The following values are all machine-learning estimates of the named functional's results, rather than calculations or measurements. Some random noise has been added.

If you need the relaxed work of separation (cost per unit area of detaching the film, with the impurity on the more favourable face) for Cd(0001)/Al-ended Ti2AlN(0001) (211 MAX structure) with 7.5e14 atoms/cm² of P between film and substrate (remark: not checked against measurements), ML-predicted r2SCAN gives 0.55 J/m².
Method: ML-predicted HSE06; property: defect binding energy (pair and separate parts all uncharged, positive means bound); structure: an extra Ag atom between lattice sites next to a single Ru interstitial in silicon; value: about 0.7 eV.
Evaluating the defect-defect binding energy for the Ag_i defect with the V_P defect as its nearest neighbour in InP (remark: all defects neutral) with ML-predicted HSE06 gives about 1.7 eV.
What does ML-predicted HSE06 give for the binding energy (energy released when two neutral defects form a neutral pair) of the Al interstitial in the first coordination shell of one S atom in an interstitial position in zinc-blende BAs? 1.4 eV.
For the film-substrate work of separation (including relaxation, with the impurity remaining on the surface where it is more stable) for CuPd(110) on Hf-ended SrHfO3(101) (orthorhombic perovskite structure) with Zr at a coverage of 0.55 ML where the two meet (remark: this method failed a lab check: a work of adhesion's change between two substrates), the ML-predicted r2SCAN+rVV10 value is 2.75 J/m2.
